Machine-learning estimates, not calculations

| Compound | System | Functional | Binding energy (positive if they attract) (S_O(+4) + Co_i(+3) → S_O–Co_i(+7)) [eV] |
|---|---|---|---|
| m-HfO2 | nearest-neighbor S_O–Co_i pair | ML-HSE06 | -1.93 |